Estimates only: a machine-learned model predicted what each named method would give, and no value below is a calculation or measurement. Some random noise has been added.

Within the estimated HSE06 approximation, the neutral-state binding energy for an extra Au atom between lattice sites and a single Na interstitial on neighbouring sites in orthorhombic Si2N2O takes the value about 3.67 eV.
Based on estimated HSE06, the defect-pair binding energy (all species neutral, positive for attraction) for the Co_i defect in the first coordination shell of the vanadium-on-La substitution in LaAlO3 (R-3c) is estimated at 2.90 eV.
We report the estimated HSE06 neutral-pair binding energy (positive when the pair is more stable than its separate neutral parts) for an interstitial Co atom and a vacancy left by a missing O atom in adjacent positions in the SrTiO3 lattice as 0.82 eV.
We consider Mo at an interstitial site and one Se atom in place of a host O atom in adjacent positions in the rutile TiO2 lattice, for which the estimated HSE06 neutral-pair binding energy (positive when the pair is more stable than its separate neutral parts) is 0.6 eV.
According to estimated HSE06, the association energy (energy released on pairing, with all species neutral) for the Mo-on-Sc substitution next to Se on the O sublattice in Sc2O3 (Ia-3) equals about 0.9 eV.
Within estimated HSE06, the complex binding energy (sum of the two neutral formation energies minus that of the neutral pair) for an interstitial Pd atom next to an extra Ru atom between lattice sites in AlN comes to about 1.73 eV.
The value we adopt for the estimated HSE06 neutral-pair binding energy (positive when the pair is more stable than its separate neutral parts) of an extra Al atom between lattice sites in the first coordination shell of the As-on-O substitution in MgO is about 6.05 eV.
In the case of the nearest-neighbour pair of the Y-on-Ca substitution and Ag at an interstitial site in fluorite CaF2, the binding energy (drop in energy from two distant neutral defects to one neutral pair) from estimated HSE06 is 0.42 eV.
